Compound  Space group  Functional  Elastic constant (C13) [GPa]
Zr2AlTl9Ni2Pd13  C2/m  ML-r2SCAN meta-GGA  83
VMgCu4  P4/mmm  ML-r2SCAN meta-GGA  101
AlInCo2O6  P212121, #19  ML-r2SCAN+U  149
Mg8Au2Ta  P3m1  ML-r2SCAN meta-GGA  35
CaYAl2In5Au  Cmcm  ML-r2SCAN meta-GGA  46
Rh7Ru3  C2/m, #12  ML-r2SCAN meta-GGA  180
SmNb2Si2  I4/mmm  ML-r2SCAN meta-GGA  79
LaPdBa  P3, #143  ML-r2SCAN+rVV10  16
In5AgTeSe4S3  Cm  ML-r2SCAN+rVV10  19
KGdAuSe3  Cmcm  ML-r2SCAN+rVV10  19
Ir5Mg3B2  P-62m, #189  ML-r2SCAN meta-GGA  121
CdBa2F6  Cmce, #64  ML-r2SCAN meta-GGA  49
Ti2ZrN2  Immm, #71  ML-r2SCAN meta-GGA  114
Li2InSnMo2O9  R3  ML-r2SCAN+U  108
ZrHfMg2O6  Pnma, #62  ML-r2SCAN meta-GGA  109
Cu4Sc5Ge  P4/mmm, #123  ML-r2SCAN meta-GGA  73
MgSn2GeSe4  I-42m, #121  ML-r2SCAN+rVV10  29
SnSr4N4  P-1, #2  ML-r2SCAN meta-GGA  49
Ga2VMnTe2  P1, #1  ML-r2SCAN+rVV10  24
LiLaY2B5Pd2  P1, #1  ML-r2SCAN meta-GGA  60
Sr4InGaP2O12  C2/m  ML-r2SCAN meta-GGA  90
Al2GaY2Ge  P-6m2, #187  ML-r2SCAN meta-GGA  41
SrSb10O10Se6  C2/c  ML-r2SCAN meta-GGA  18
In4ScYb3N8  Pm, #6  ML-r2SCAN meta-GGA  92